Estimates, from a fitted model

For each compound: ML-estimated band gap [eV]; ML-estimated volume per atom [Å³]
Al0.05C0.95 | 2.24, 8.50
Pb0.98TeHg0.02 | 0.30, 33.2
SeS1.9Te0.1 | 2.14, 26.6
Ga1.03Sb0.97O0.3 | 0.67, 24.6
Sm3InS1.68O4.32 | 3.44, 16.86
In0.03Al0.97CuSe2 | 2.61, 21.6
Li6Zn9Cd2Sn3Te20 | 1.33, 30.0
Nd3Si2O8Br | 5.62, 14.32
K8Zn17.2Cu0.8Sb28 | 0.64, 28.4
Li1.94K0.06PbO3 | 2.74, 10.99
La3AsS5I2 | 2.59, 28.0
YSO | 2.65, 17.21
Zn4B6S0.9Se0.1O12 | 6.24, 9.75
AgH5C2O | 3.90, 9.79
cubic Rb1.97Cs0.03NaTiCl6 (space group #225) | 2.24, 27.0
Ba8Al2AuO14 | 2.28, 17.05